ML-r2SCAN predicts that the (101) surface of Mn9Zn14Si7 (space group I4/mmm) has a surface energy per unit area of 1.28 J/m^2.

ML-r2SCAN predicts that an intermetallic Mg2AuAl(10-11) slab (space group R-3m, #166) has a surface energy per unit area of 0.89 J/m^2.